Output of a DFT surrogate for known or invented materials.

We ran ML-DFT (r2SCAN) on Al7Zn12Ag14Pd6 in I4/mmm, #139 and found that its bulk modulus B is 118 GPa.
When Mg3Cu4Ge4 in F-43m, #216 is calculated with ML-DFT (r2SCAN), the predicted band gap E_g is 0.0 eV.
We ran ML-DFT (r2SCAN) on Ti6ZnGa2 in C2/m, #12 and found that its predicted band gap E_g is 0.0 eV.
When Ag2Au3Zn7 in P2/m, #10 is calculated with ML-DFT (r2SCAN), the heat of formation is -0.1 eV per atom.
We ran ML-r2SCAN+rVV10 on amorphous Te-Ge-Se (33 at.% Ge and 28 at.% Se, balance Te) (remark: a learned potential made the glass) and found that its mass density (ρ) is 4.9 g/cm3.
We ran ML-DFT (r2SCAN) on amorphous W-Al-P (21 at.% Al and 3 at.% P, balance W) (remark: a learned potential made the glass) and found that its mass density (ρ) is 15.3 g/cm3.
When bilayer PbNb2Te2S2 is calculated with ML-r2SCAN+rVV10 (remark: this method failed a lab check), the work of adhesion is 0.36 J m-2.
When PbCu16Se7Ge8Te32 in P-4, #81 is calculated with ML-DFT (PBEsol), the heat of formation is -0.1 eV per atom.
When SnSe (100) (Pnma) on top of rhombohedral KErS2 (0001) is calculated with ML-r2SCAN+rVV10 with HSE06 band edges (remark: 4f levels left out), the valence band step from the substrate to the film is -0.7 eV.
We ran ML-DFT (r2SCAN) on amorphous Ir-B-Mo (14 at.% B and 11 at.% Mo, balance Ir) (remark: a learned potential made the glass) and found that its ΔE_f is 0.0 eV per atom.
We ran ML-DFT (r2SCAN) on a (010)-oriented CeSnO4 surface in Cmmm, #65 (from the bulk band edges) and found that its VBM depth below vacuum is 7.4 eV.
We ran ML-r2SCAN+rVV10 on PaZr2 in Cmcm and found that its bulk modulus B is 98 GPa.
When amorphous In4Ge59Te37 is calculated with ML-r2SCAN+rVV10 (remark: a learned potential made the glass), the elastic modulus is 41 GPa.
We ran ML-r2SCAN+rVV10 on a dilute substitutional O dopant in C in P63/mmc, #194 and found that its E_sol relative to the pure solute element is 3.2 eV.
When In0.75Ga0.25As/InSb on AlAs0.55Sb0.45(110) is calculated with ML-HSE06 + spin-orbit coupling (remark: this method failed a lab check), the valence band step from the second layer to the first layer is -1.2 eV.
When Bi on the S site in AgScP2S6 in P-31c, #163 (in the growth regime where the defect forms most readily) is calculated with ML-r2SCAN+rVV10 with HSE06 band edges (remark: further charges may be stable), the defect formation enthalpy with the Fermi energy at midgap is 2.2 eV.
When Pm-3m VTc(110) on Imma Zn2SnO4(001) [spinel (100)] is calculated with ML-r2SCAN+rVV10 with HSE06 band edges (remark: this method failed a lab check), the n-type Schottky barrier height is -0.1 eV.
When Sc6GeS3 in C2/m, #12 is calculated with ML-DFT (r2SCAN), the plasma frequency is 2.0 eV.
When bilayer Zr2SiAsTe2 is calculated with ML-r2SCAN+rVV10 (remark: this method failed a lab check), the work of adhesion is 0.41 J m-2.
When Li5Ni3Mn2O10 in P-1, #2 is calculated with ML-r2SCAN+U, the m_e* is 5 mₑ.
When Ir2Si in contact with InGaAs2 (001) is calculated with ML-r2SCAN with HSE06 band edges (remark: this method failed a lab check), the n-type Schottky barrier height is 0.0 eV.
When a neutral O monovacancy in Yb2Ru2O7 pyrochlore (at the O-rich extreme) is calculated with ML-DFT (r2SCAN), the energy of formation is 3.5 eV.
We ran ML-r2SCAN+rVV10 with HSE06 band edges on tetragonal HfO2 (001) on top of tetragonal SrTiN2 (001) and found that its valence band step from the substrate to the film is -4.2 eV.
We ran ML-r2SCAN with HSE06 band edges on NbAu2 in contact with c-BN (001) (remark: this method failed a lab check) and found that its n-type Schottky barrier height is 3.1 eV.
When bilayer ZrHCl is calculated with ML-r2SCAN+rVV10 (remark: this method failed a lab check), the work of adhesion is 0.27 J m-2.
We ran ML-DFT (r2SCAN) on Nb in Al at 700 K and found that its grain boundary segregation free energy is -0.4 eV.
We ran ML-r2SCAN+rVV10 on Gd2Zr2O7 in Pmm2, #25 and found that its predicted band gap E_g is 3.9 eV.
We ran ML-DFT (r2SCAN) on LiGd4AuO8 in Cmmm, #65 (at 300 kelvin) and found that its isotopically pure lattice thermal conductivity is 5 W/m-K.
When Li on the Sr site in SrGa2Ge2O8 in P21/c, #14 (in the growth regime where the defect forms most readily) is calculated with ML-r2SCAN with HSE06 band edges (remark: further charges may be stable), the defect formation enthalpy with the Fermi energy at midgap is 2.1 eV.
We ran ML-hybrid DFT (HSE06) on Ba2BeH2S2 in I4/mmm, #139 and found that its predicted band gap E_g is 3.2 eV.
We ran ML-r2SCAN+rVV10 on amorphous Te-In-S (28 at.% In and 28 at.% S, balance Te) (remark: a learned potential made the glass) and found that its mass density (ρ) is 5.2 g/cm3.
When tetragonal CuGaS2 (101) on top of tetragonal CuGaS2 (110) is calculated with ML-r2SCAN+rVV10 with HSE06 band edges, the valence band step from the substrate to the film is 0.0 eV.